Surrogate-model predictions

formula; functional; remark; result
C-type lutetium oxide (110) covered by hexagonal Mn5Ge3(10-10); ML-predicted r²SCAN+rVV10; this method failed a lab check: work of separation; interface separation energy 1.32 J/m²
ruthenium aluminide (110) deposited on wurtzite-structured zinc oxide (11−20); ML-predicted r²SCAN+rVV10; this method failed a lab check: a work of adhesion's change between two substrates; work of interfacial separation per unit area 1.79 J/m²
pyrochlore bismuth ruthenate (100) covered by cubic HfW2(100); ML-predicted r²SCAN+rVV10; -; interface separation energy 5.45 J/m²
hexagonal holmium(0001) covered by hexagonal niobium disilicide (10-10); ML-predicted r²SCAN+rVV10; -; interface separation energy 3.5 J/m²